Machine-learning estimates for possibly hypothetical materials (not simulated directly).

We ran ML-r2SCAN, quasi-harmonic to first order on Th$_{2}$LiNaRb$_{2}$S$_{3}$O$_{3}$ (space group C2/m) and found that its mean linear thermal expansion at 300 K by r2SCAN is 17.6 10⁻⁶/K. When C$_{13}$H$_{13}$NOSe (space group P$\bar{1}$) is calculated with ML-r2SCAN, the mean linear thermal expansion at 300 K is 22.8 ppm/K. When Os$_{3}$Pd (space group I4/mmm) is calculated with ML-r2SCAN, quasi-harmonic to first order, the mean linear thermal expansion at 300 K by r2SCAN is 6.8 10⁻⁶/K. When Co$_{2}$ScB$_{2}$ (space group I4/mmm) is calculated with ML-r2SCAN, quasi-harmonic to first order, the mean linear thermal expansion at 300 K by r2SCAN is 7.6 10⁻⁶/K. When BaMg2 (space group Fd-3m) is calculated with ML-r2SCAN, quasi-harmonic to first order, the mean linear thermal expansion at 300 K by r2SCAN is 21.3 10⁻⁶/K. When Hf2U6SiHN9 (space group P63/mmc) is calculated with ML-r2SCAN, quasi-harmonic to first order, the mean linear thermal expansion at 300 K by r2SCAN is 7.3 10⁻⁶/K. When TiCrN2 (space group I41/amd) is calculated with ML-r2SCAN, quasi-harmonic to first order, the mean linear thermal expansion at 300 K by r2SCAN is 6.7 10⁻⁶/K. When copper(I) perrhenate (CuReO$_{4}$) (space group Cmcm) is calculated with ML-r2SCAN, quasi-harmonic to first order, the mean linear thermal expansion at 300 K by r2SCAN is 15.5 10⁻⁶/K. We ran ML-r2SCAN, quasi-harmonic to first order on CuFeGe (space group P4/nmm) and found that its mean linear thermal expansion at 300 K by r2SCAN is 16.4 10⁻⁶/K. When Al$_{2}$RaO$_{4}$ (space group P6$_{3}$) is calculated with ML-r2SCAN, the mean linear thermal expansion at 300 K is 6.2 ppm/K. When Rb3RuH7 (space group Fmm2) is calculated with ML-r2SCAN, the mean linear thermal expansion at 300 K is 27.7 ppm/K. We ran ML-r2SCAN, quasi-harmonic to first order on Au$_{2}$W$_{6}$Ir$_{4}$Mo$_{3}$C$_{6}$ (space group P6$_{3}$/mmc) and found that its mean linear thermal expansion at 300 K by r2SCAN is 5.6 10⁻⁶/K. We ran ML-r2SCAN, quasi-harmonic to first order on Pd$_{8}$La$_{2}$B (space group Amm2) and found that its mean linear thermal expansion at 300 K by r2SCAN is 11.9 10⁻⁶/K. When IrLa$_{4}$P$_{2}$F$_{2}$ (space group P$\bar{3}$m1) is calculated with ML-r2SCAN, quasi-harmonic to first order, the mean linear thermal expansion at 300 K by r2SCAN is 11.3 10⁻⁶/K. When La$_{3}$TeAsSe$_{2}$ (space group I$\bar{4}$) is calculated with ML-r2SCAN, the mean linear thermal expansion at 300 K is 12.6 ppm/K. We ran ML-r2SCAN on magnesium silicon arsenide (MgSiAs$_{2}$) (space group I$\bar{4}$2d) and found that its mean linear thermal expansion at 300 K is 5.0 ppm/K.